Estimates, from a fitted model

ML-estimated bandgap [eV]
CuAl0.23Ga0.77Te2 = 1.43
AsH12C4Cl (P6_3mc) = 5.64
RbSmSe1.92Te0.08 = 2.69
Bi0.46Sb1.54O2.77S0.23 = 2.65
S0.03O0.97 = 3.48
Mo0.97Nb0.03S2 = 1.84
Cs2NbTlS4 = 2.74
PdHgSO2 = 1.68
YBi3Se6 = 0.49
PbIn2Li2S6 = 2.38
SmS2Se = 1.53
YEu0.2Ba1.8Cu3O6.1 = 1.21
Ga0.86Sb1.14Te0.006 = 0.59
Hg3K2I8 = 2.54
BiCd2Zn2RbS6 = 2.07
AlI2O9 = 3.51